cubic intermetallic Ti₂Al (Fd3̄m), titanium vacancy hopping, path: the easiest | ML-r²SCAN on a learned potential's paths | migration energy barrier: 0.6 eV
trigonal K₂NdP₅O₁₅ (P3m1) | ML-DFT (r2SCAN) | formation energy from the elements: -2.6 eV per atom
monoclinic BeGaAlGeN₄ (Pc), (010) surface, from the bulk band edges | ML-DFT (r2SCAN) | VBM depth below vacuum: 6.2 eV
TlGaCu2O4 (P-4m2) | ML-DFT (r2SCAN) | formation energy from the elements: -1.0 eV per atom
monoclinic Cs₂Ga₂Se₇Cl₈ (C2/c) | ML-r²SCAN+rVV10 | effective mass of holes: 6 m_0
lanthanum scandate/Sr₀.₅Ca₀.₅Zr₀.₇₅Ti₀.₂₅O₃ heterojunction, strained to Sr₀.₅Pb₀.₅Sn₀.₂₅Ti₀.₇₅O₃ (001) | an ML model of a dielectric-dependent hybrid + spin-orbit coupling (remark: this method failed a lab check) | valence band offset Ev(LaScO₃) − Ev(Sr₀.₅Ca₀.₅Zr₀.₇₅Ti₀.₂₅O₃): 0.4 eV
tetragonal intermetallic Ba₃Ta₂ (P4/mbm), (201) surface | ML-r²SCAN+rVV10 | vacuum work function: 2.5 eV
magnesium telluride/In₀.₅Al₀.₅As₀.₈₇₅Sb₀.₁₂₅ heterojunction, strained to AlAs (001) | ML-HSE06 + spin-orbit coupling (remark: this method failed a lab check) | conduction band offset Ec(In₀.₅Al₀.₅As₀.₈₇₅Sb₀.₁₂₅) − Ec(MgTe): -0.3 eV
monoclinic BaN₂·2H₂O (C2/c) | ML-DFT (r2SCAN) (remark: without LO-TO splitting) | highest phonon wavenumber at q = 0 (without LO–TO splitting): 3676 1/cm
hexagonal vanadium copper arsenide VCuAs (P6̄2m) | ML-DFT (r2SCAN) | modulus of rigidity: 62 GPa
orthorhombic tin strontium telluride SnSrTe₂ (Pmc2₁) | ML-r²SCAN+rVV10 | isotopically pure average lattice thermal conductivity at room temperature (r2SCAN, BTE): 1.2 W/m-K
monoclinic Ag₂La₂Se₃S (C2) | ML-hybrid DFT (HSE06) | estimated energy gap: 2.0 eV
trigonal Al₆Cd₃Ga₄Se₂S₁₆ (P3) | ML-DD-RSH-CAM with spin-orbit coupling | estimated energy gap: 4.0 eV
tetragonal gallium titanium telluride GaTiTe (P4/nmm), (102) surface | ML-r²SCAN+rVV10 | vacuum work function: 4.3 eV
Nb₃Ba gate on amorphous alumina, interfacial oxygen 2 nm⁻² | ML-DFT (r2SCAN) (remark: a learned potential made the glass) | work per unit area to separate the interface without relaxation: 2.2 J m⁻²
FeGa2S5 (Pmn21) | ML-r²SCAN+rVV10 | bulk modulus B0: 36 GPa
tungsten(110) (Im3̄m) on an osmium(101̄0) (P6₃/mmc) substrate | ML-r²SCAN+rVV10 (remark: this method failed a lab check) | interfacial work of separation: 6.6 J m⁻²
tetragonal CsMnIBr₂ (P4/mmm), (211) surface | ML-DFT (r2SCAN) | VBM depth below vacuum: 6.1 eV
tetragonal intermetallic Cu₂GaAl₃ (P4̄m2) | ML-DFT (r2SCAN) | bulk modulus B0: 107 GPa
silicon(110) covered by ScIr₂, with interfacial O | ML-DFT (r2SCAN) | γ_int: -1.6 J m⁻²
non-crystalline Si-P-Al-O (cation ratio Si:P:Al = 82:10:8) | ML-r²SCAN+rVV10 (remark: a learned potential made the glass) | E: 67 GPa
zinc sulfide (110) covered by strontium | ML-DFT (r2SCAN) | γ_int: -4.2 J m⁻²
a-W₃₃Bi₂₃Si₄₄ | ML-DFT (r2SCAN) (remark: a learned potential made the glass) | E_form: 0.3 eV per atom
triclinic (BF₃)(PF₃) (P1) | ML-hybrid DFT (HSE06) | estimated energy gap: 7.5 eV
amorphous SiO₂/HfO₂ stack with an oxide layer whose cations are 50% dysprosium and 50% sodium | ML-DFT (r2SCAN) (remark: a learned potential made the glass; this method failed a lab check; the HfO2 is largely crystalline) | threshold-voltage change (ΔVTH): -1.08 V
indium arsenide (110) covered by Ti₃Pt₅ | ML-r²SCAN with HSE06 band edges (remark: this method failed a lab check) | electron barrier height: -0.4 eV
BeAl3As3Te (Pmn21), (230) surface | ML-DFT (r2SCAN) | surface formation energy: 0.6 J m⁻²
tetragonal barium mercury telluride BaHgTe₂ (I4₁), (130) surface | ML-DFT (r2SCAN) | surface formation energy: 0.3 J m⁻²
orthorhombic intermetallic Cr₄RhIr₃ (Pmma) | ML-DFT (r2SCAN) | free-carrier plasma frequency: 4.1 eV
orthorhombic magnesium tantalum oxide MgTa₂O₆ (Pbcn), oxygen self-interstitial | ML-r²SCAN with HSE06 band edges (remark: further charges may be stable) | charge-state transition level (+/0) referenced to the VBM: 1.4 eV
amorphous Y52Mg27Se10Ti11 oxide | ML-DFT (r2SCAN) (remark: a learned potential made the glass) | estimated gap with tail states: 3.4 eV
gallium arsenide (001) covered by V₃Pd | ML-r²SCAN with HSE06 band edges (remark: this method failed a lab check) | electron barrier height: 0.7 eV